{"compound": "Pt(001) on ThO2(111) (fluorite structure)", "method": "ML-r2SCAN+rVV10", "remark": "this method failed a lab check", "separation work [J/m2]": 1.45}
{"compound": "Os(0001) on ZrO2(001) (tetragonal zirconia structure)", "method": "ML-r2SCAN+rVV10", "remark": "this method failed a lab check", "separation work [J/m2]": 1.55}
{"compound": "film of Sn(100) on WO3(−101) (monoclinic tungsten trioxide structure)", "method": "ML-r2SCAN+rVV10", "remark": "this method failed a lab check", "separation work [J/m2]": 0.49}
{"compound": "film of Ni(001) on LiTaO3(10−10) (lithium niobate structure)", "method": "ML-r2SCAN+rVV10", "remark": "this method failed a lab check", "separation work [J/m2]": 1.50}
{"compound": "film of Ni(001) on Ti-ended Ti5Si3(10−11) (Mn5Si3 structure)", "method": "ML-r2SCAN+rVV10", "remark": "this method failed a lab check", "separation work [J/m2]": 4.57}
{"compound": "Hf(0001) on Na2O(111) (antifluorite structure)", "method": "ML-r2SCAN+rVV10", "remark": "this method failed a lab check", "separation work [J/m2]": 0.54}
{"compound": "film of Rh(001) on YAlO3(001) (orthorhombic perovskite structure)", "method": "ML-r2SCAN+rVV10", "remark": "this method failed a lab check", "separation work [J/m2]": 1.85}
{"compound": "film of Zn(0001) on AlN(10−10) (wurtzite structure)", "method": "ML-r2SCAN+rVV10", "remark": "this method failed a lab check", "separation work [J/m2]": 1.44}
{"compound": "film of Rh(111) on Hf-ended HfB2(0001) (aluminium diboride structure)", "method": "ML-r2SCAN+rVV10", "remark": "this method failed a lab check", "separation work [J/m2]": 6.14}
{"compound": "film of Sr(111) on B-ended Ta2B(001) (CuAl2 structure)", "method": "ML-r2SCAN+rVV10", "remark": "this method failed a lab check", "separation work [J/m2]": 2.09}
{"compound": "film of Cu(001) on ZrO2(210) (polar orthorhombic hafnia structure)", "method": "ML-r2SCAN+rVV10", "remark": "this method failed a lab check", "separation work [J/m2]": 1.19}
{"compound": "film of Mo(110) on B-ended MoB2(0001) (rhombohedral MoB2 structure)", "method": "ML-r2SCAN+rVV10", "remark": "this method failed a lab check", "separation work [J/m2]": 5.35}
{"compound": "CuAu(101) on MgB2(10−11) (aluminium diboride structure)", "method": "ML-r2SCAN+rVV10", "remark": "this method failed a lab check", "separation work [J/m2]": 2.56}
{"compound": "film of Mo(110) on TiSi(210) (FeB structure)", "method": "ML-r2SCAN+rVV10", "remark": "this method failed a lab check", "separation work [J/m2]": 4.18}
{"compound": "film of Ni(111) on NbC(001) (rock salt structure)", "method": "ML-r2SCAN+rVV10", "remark": "this method failed a lab check", "separation work [J/m2]": 3.26}
{"compound": "film of Y(0001) on HfSi(210) (FeB structure)", "method": "ML-r2SCAN+rVV10", "remark": "this method failed a lab check", "separation work [J/m2]": 2.75}
{"compound": "film of Ru(0001) on W-ended W2B(001) (CuAl2 structure)", "method": "ML-r2SCAN+rVV10", "remark": "this method failed a lab check", "separation work [J/m2]": 6.14}
{"compound": "film of Ni(001) on ZnF2(110) (rutile structure)", "method": "ML-r2SCAN+rVV10", "remark": "this method failed a lab check", "separation work [J/m2]": 1.00}
{"compound": "film of Co(0001) on HfSi2(101) (C49 structure)", "method": "ML-r2SCAN+rVV10", "remark": "this method failed a lab check", "separation work [J/m2]": 3.70}
{"compound": "Pd(001) on B-ended ScB2(11−21) (aluminium diboride structure)", "method": "ML-r2SCAN+rVV10", "remark": "this method failed a lab check", "separation work [J/m2]": 4.54}
{"compound": "film of Sb(0001) on Ti-ended Ti5Si3(0001) (Mn5Si3 structure)", "method": "ML-r2SCAN+rVV10", "remark": "this method failed a lab check", "separation work [J/m2]": 1.94}
{"compound": "film of Al(001) on TaC(001) (rock salt structure)", "method": "ML-r2SCAN+rVV10", "remark": "this method failed a lab check", "separation work [J/m2]": 1.78}
{"compound": "Cd(0001) on BaO-ended BaZrO3(001) (cubic perovskite structure)", "method": "ML-r2SCAN+rVV10", "remark": "this method failed a lab check", "separation work [J/m2]": 0.60}
{"compound": "Mo(110) on CaO(110) (rock salt structure)", "method": "ML-r2SCAN+rVV10", "remark": "this method failed a lab check", "separation work [J/m2]": 1.86}